# Surrogate-model predictions for real and hypothetical materials (not calculations)

With ML-DFT (r2SCAN), we obtain for amorphous 85SiO2·15CaO (remark: a learned potential made the glass) an ε(0) of 5.13.
With ML-HSE06 + SOC, we obtain for the interface of CdSe with AlAs on InP(110) (remark: this method failed a lab check) a valence-band offset (CdSe minus AlAs) of -0.41 eV.
With ML-r²SCAN+rVV10, we obtain for Dy2Cd5Se4S4 (R-3) a direction-averaged phonon thermal conductivity of the isotopically pure crystal at 300 K from the Boltzmann transport equation with r2SCAN of 1.31 W/(m K).
Calculations on cerium vacancy (V_Ce) diffusion in MnCe2SbO6 (P212121) (ion charge: 2, path: the easiest) with ML-HSE06 on a learned potential's paths yield a diffusion barrier of 2.27 eV.
With ML-DFT (r2SCAN), we obtain for the (10-11) Hf5Si3O surface (P63/mcm) a workfunction of 3.51 eV.
Calculations on amorphous Sb8Ga4Se88 with ML-hybrid DFT (HSE06) (remark: a learned potential made the glass) yield a predicted band gap excluding tail states of 1.83 eV.
With ML-DFT (r2SCAN), we obtain for the (12-32) In3YN4 surface (P-3m1) a workfunction of 4.20 eV.
With ML-DFT (r2SCAN), we obtain for N4C (Cm) a direction-averaged coefficient of linear thermal expansion (CLTE) at 300 K of 28.3 ×10⁻⁶ K⁻¹.
With ML-r²SCAN+rVV10, we obtain for the VSe2/ZrSe2 monolayer junction an unrelaxed W_sep of 0.27 J/m².
With ML-hybrid DFT (HSE06), we obtain for Ti11Bi2Pb35Se72 (Pm) a predicted energy gap of 0.81 eV.
Calculations on Hf6O2N (P-31m) with ML-hybrid DFT (HSE06) yield a predicted energy gap of 0.00 eV.
With ML-r²SCAN+rVV10, we obtain for the CoS homobilayer (remark: this method failed a lab check) a work of separation W_sep of 0.412 J/m².
Calculations on the WSe2 homobilayer with ML-r²SCAN+rVV10 (remark: this method failed a lab check) yield a work of separation W_sep of 0.350 J/m².
Calculations on HfScB4 (Immm) with ML-DFT (r2SCAN) yield a Drude plasma frequency of 5.44 eV.
Calculations on NaAgTcF6 (P-31c) with ML-DFT (r2SCAN) yield an electron effective mass m* of 21.5 m₀.
Calculations on the Co(0001)–HfO2(101) (tetragonal zirconia structure) interface with ML-r²SCAN+rVV10 with HSE06 band edges yield an n-type SBH of 2.47 eV.
With ML-DFT (r2SCAN), we obtain for RhHoSi (Pnma) a Drude plasma frequency of 3.12 eV.
With ML-r²SCAN with hybrid band edges, we obtain for a-Sc0.6Mg0.4O1.3/GaN (remark: a learned potential made the glass; this method failed a lab check) a conduction-edge offset (Sc0.6Mg0.4O1.3 minus GaN) of 1.60 eV.
With ML-HSE06 + SOC, we obtain for the interface of GaAs with In0.4375Ga0.5625As on GaP0.625Sb0.375(001) (remark: this method failed a lab check) a valence-band offset (GaAs minus In0.4375Ga0.5625As) of -0.11 eV.
With an ML model of the study of adsorption in HSE06 (starting from r²SCAN+rVV10's structures), we obtain for the (0001) Mo5Si3 surface (P63/mcm) an E_ads of CO (HSE06) of -2.37 eV.
Calculations on amorphous Ge22Te52S26 with ML-r²SCAN+D3 (remark: a learned potential made the glass) yield a predicted band gap excluding tail states of 1.18 eV.
Calculations on Cu3TaS4(100) (P-43m) covered by ZnPdF6(11-20) (R-3) with ML-r²SCAN+rVV10 with HSE06 band edges yield a valence-band offset (ZnPdF6 minus Cu3TaS4) of -2.66 eV.
Calculations on Mo2Cu5 (C2/m) with ML-DFT (r2SCAN) yield a shear modulus of 68 GPa.
Calculations on FeLiSiO4 (R3) with ML-r²SCAN+U and HSE06 yield a static k value of 6.16.
With ML-r²SCANh, we obtain for AlTcGe (C2/c) a predicted energy gap of 0.85 eV.
Calculations on the interface of SrSn0.75Ge0.25O3 with KNbO3 on K0.5Ag0.5Ta0.75Sb0.25O3(001) with an ML model of a dielectric-dependent hybrid + SOC (remark: this method failed a lab check) yield a conduction-band offset (KNbO3 minus SrSn0.75Ge0.25O3) of -0.69 eV.
With ML-r²SCAN+rVV10, we obtain for PbTeSe3 (Pnma) (remark: without LO-TO splitting) a highest-frequency Γ mode without LO–TO splitting of 219 cm⁻¹.
Calculations on CdLa2BaS5 (I4/mcm) with ML-r²SCAN+rVV10 yield a bulk modulus K of 62 GPa.
With ML-r²SCAN+rVV10, we obtain for Ta2LaSrO3N3 (Pc) a predicted energy gap of 1.63 eV.
With ML-DFT (r2SCAN), we obtain for Sn6Cu5Ge (Cmmm) a ΔH_f of 0.15 eV atom⁻¹.
With ML-r²SCAN+rVV10 with HSE06 band edges, we obtain for the LuIr2(100) (Fd-3m)/Te(10-10) (P3121) contact (remark: this method failed a lab check) an n-type SBH of 0.39 eV.
Calculations on amorphous Ta0.58Si0.28Y0.14O1.56N0.44 with ML-DFT (r2SCAN) (remark: a learned potential made the glass) yield a predicted bandgap with tail states of 2.84 eV.